Estimates, from a fitted model

ML-estimated second-order elastic constant C11 [GPa]
SiBe2: 240
Fe0.57Ni0.43 [No. 225]: 180
Co0.0585Fe2.8665Ca0.081Mg0.069Al1.9Si3O12: 300
TlSrF3: 74
Sr3TaPd4Pb13: 80
Pt3Ge: 280
Cu0.8In0.2Cl2.3 [No. 225]: 35
CuPd3: 210
La8Ir: 43
PdB2: 330